At the ML model of the study of a defect (r²SCAN, against HSE06's band edges) level, a F dopant on a S site in AgAsS2 (space group R-3) (remark: further charges may be stable) shows an energy of formation of the defect with the Fermi energy at the gap centre, in the growth limit that favours it of 1.1 eV.

According to an ML model of the study of a defect (r²SCAN+rVV10, against HSE06's band edges, with one trapped carrier's self-interaction removed), Ge on S's site in KYCdSeS2 (space group R3m) (remark: further charges may be stable) has an energy of formation of the defect with the Fermi energy at the gap centre, in the growth limit that favours it of 2.6 eV.

At the ML-r²SCAN+rVV10 with HSE06 band edges level, interstitial Cl in Sb2Se3 (space group C2/m) (in the growth that favours it most) (remark: further charges may be stable) shows a ΔH_f (E_F = E_VBM + E_g/2) of 1.2 eV.

At the ML model of the study of a defect (r²SCAN, against HSE06's band edges) level, an Au interstitial defect in RaCaGe (space group P4/nmm) (remark: further charges may be stable) shows an energy of formation of the defect with the Fermi energy at the gap centre, in the growth limit that favours it of 0.9 eV.

At the ML-r²SCAN with HSE06 band edges level, Mg on Sn's site in Sr3MgSnO6 (space group R-3c) (in the growth that favours it most) (remark: further charges may be stable) shows a ΔH_f (E_F = E_VBM + E_g/2) of 0.3 eV.

According to ML-r²SCAN with HSE06 band edges, a Tb dopant on a Na site in Na2HfSi2O7 (space group P-1) (at the chemical potential limit most favorable to the defect) (remark: further charges may be stable) has a ΔH_f (E_F = E_VBM + E_g/2) of -0.5 eV.

At the ML-r²SCAN with HSE06 band edges level, a Fe dopant on a Cu site in BaCu2O2 (space group I41/amd) (at the chemical potential limit most favorable to the defect) (remark: further charges may be stable) shows a ΔH_f (E_F = E_VBM + E_g/2) of 2.2 eV.

According to ML-r²SCAN with HSE06 band edges, a S-on-Nb antisite defect in Ba3AgNbS6 (space group R-3c) (at the chemical potential limit most favorable to the defect) (remark: further charges may be stable) has a ΔH_f (E_F = E_VBM + E_g/2) of 1.5 eV.

At the ML-r²SCAN+rVV10 with HSE06 band edges level, a Cu-on-Ga antisite defect in CuGaSSe (space group Cc) (at the chemical potential limit most favorable to the defect) (remark: further charges may be stable) shows a ΔH_f (E_F = E_VBM + E_g/2) of 0.2 eV.

At the ML-r²SCAN+rVV10 with HSE06 band edges level, interstitial S in WS2 (space group R3m) (at the chemical potential limit most favorable to the defect) (remark: further charges may be stable) shows a ΔH_f (E_F = E_VBM + E_g/2) of 3.3 eV.

According to ML-r²SCAN+rVV10 with HSE06 band edges, a Sc dopant on a S site in BaGeSiS4 (space group P21/m) (at the chemical potential limit most favorable to the defect) (remark: further charges may be stable) has a ΔH_f (E_F = E_VBM + E_g/2) of 3.8 eV.

According to an ML model of the study of a defect (r²SCAN+rVV10, against HSE06's band edges), a Sb dopant on a Se site in CdZn2Se3 (space group Cc) (remark: further charges may be stable) has an energy of formation of the defect with the Fermi energy at the gap centre, in the growth limit that favours it of 1.2 eV.